These calculated values have been blurred a little, so none is exact.

What does approximate HSE06 hybrid DFT give for the ΔE_seg (Al0.25Ga0.75As bulk → interface) of interstitial H at the Al0.25Ga0.75As/GaAs(001) interface (1.56×10¹⁴ per cm²)? about 0.0 eV.
Turning to the (Mg_C + Ge_C) complex in diamond (C), the approximate HSE06 hybrid DFT (0/-) CTL below the CBM amounts to 0.77 eV.
Result for Nb in Al at 500 K, approximate r2SCAN meta-GGA level, ΔE_seg (deepest site): about -0.5 eV.
Method: approximate r2SCAN meta-GGA; property: ΔE_seg (GaAs bulk → interface); structure: O_As at the AlAs/GaAs(001) interface (1.56×10¹⁴ per cm²) (remark: a nearly equal site gives another shift); value: about -0.93 eV.
Evaluating the ΔE_seg (Al0.25Ga0.75N bulk → interface) for Bi_N at the Al0.25Ga0.75N/GaN(0001) interface (2.85×10¹⁴ per cm²) with approximate r2SCAN meta-GGA gives about -0.40 eV.
The approximate r2SCAN (VASP, relaxed) data give the E_seg relative to the bulk for Se for Ge in plane 1 (site 7, with 3 Ti, 1 Ge and 2 Si as neighbours) at a contact of amorphous Ti0.50(Si,Ge)0.50 on Si0.5Ge0.5, wide sample 2 as about -1.7 eV.
System: Pd(001) on rhombohedral oxyfluoride-type YOF(0001) (remark: this method failed a lab check: a work of adhesion's change between two substrates); functional: approximate r2SCAN+rVV10; ideal work of separation: about 0.27 J/m^2.
The change in electron Schottky barrier height that approximate r2SCAN (Ansatz, unrelaxed) assigns to a substitutional antimony impurity at the amorphous-Ti0.50Si0.50-on-Si contact (sample 23, atomic plane 2, Si site 4, first shell of 2 Ti and 3 Si) is -0.4 eV.
Checked the approximate PBE0 E_bind (energy released on pairing) for (Al_Si–V_O)⁰ from Al_Si⁻ + V_O⁺ for the (V_O + Al_Si) complex in ZrSiO4 (I41/amd, #141) and got 0.6 eV.
Here the E_mig for 3D diffusion for O migration by the vacancy mechanism in Ge (Fd-3m, diamond-cubic, on Ge's site, paired with a vacancy of Ge, charge 0) (remark: At the lowest form or the saddle a carrier is only weakly bound, and spreads over much of the supercell) is given by approximate HSE06 hybrid DFT as about 1.3 eV.
With approximate HSE06 hybrid DFT, the ΔE (interface interstitial minus main interface site) for Li_i at the Ge/Si(111) heterointerface (1.95×10¹⁴ per cm²) is about -0.05 eV.
For reference, the approximate HSE06 with spin–orbit coupling E_seg relative to the bulk for a substitutional tin impurity at the amorphous-Ti0.50Si0.50-on-Si contact (sample 15, atomic plane 2, Si site 4, first shell of 1 Ti and 4 Si) is 0.0 eV.
The short answer is that the approximate HSE06 hybrid DFT E_bind (energy released on pairing) for neutral defects for the (Y_La + Si_La) complex in A-type La2O3 is 0.27 eV.
With approximate r2SCAN meta-GGA, the unrelaxed interfacial separation energy per unit area for the interface between crystalline WAlN2 and amorphous ZrO2 (remark: a learned potential made the glass) is 2.69 J/m^2.
In the case of the (V_Se + Li_Zn) complex in ZnSe, the (+/-) CTL above the VBM from approximate r2SCAN meta-GGA is 0.46 eV.
Our approximate r2SCAN+rVV10 with HSE06 band edges estimate of the p-type SBH for orthorhombic AlInN2(010) [wurtzite (10-10)] covered by monoclinic Pd5B2(100) (remark: this method failed a lab check: a barrier's change between two metals on one substrate) is 1.62 eV.
If you need the ΔE_seg (Si0.25Ge0.75 bulk → interface) for the Ge/Si0.25Ge0.75(001) heterojunction with an interfacial Ge or Si atom replaced by In (0.79×10¹⁴ per cm²) (remark: the alloy is an ordered stand-in), approximate r2SCAN meta-GGA gives -0.14 eV.
The valence band discontinuity ΔEv (positive if higher in ZrO2) for Pca21 ZrO2(100) on I41/a CaZnF4(001), according to approximate r2SCAN+rVV10 with HSE06 band edges, is about 1.86 eV.
